Estimated by a model fitted to DFT

compound	symmetry	system	method	pairing energy (energy released on pairing) for Fe_Hf (q = -1) + V_Hf (q = -4) -> (Fe_Hf-V_Hf) (q = -5) [eV]
monoclinic HfO2	P21/c	Fe on Hf's site next to a vacancy of Hf	surrogate HSE06	-0.57